| compound | symmetry | case | functional | remark | result |
|---|---|---|---|---|---|
| ZnMg2Au | Pnma | - | ML-r²SCAN | - | resistivity at 300 K 12.1 μΩ cm |
| amorphous Ta52Hf37Al11 oxide | - | - | ML-r2SCAN with HSE06's shift | a learned potential made the glass; this method failed a lab check | predicted Tauc gap 4.84 eV |
| C2H8I2N4S2 | C2/c | - | ML-HSE | - | predicted band gap 3.33 eV |
| LuGa(YO3)2 | R-3 | (01-12) slab, from the bulk band edges | ML-r²SCAN | - | ionization potential 5.30 eV |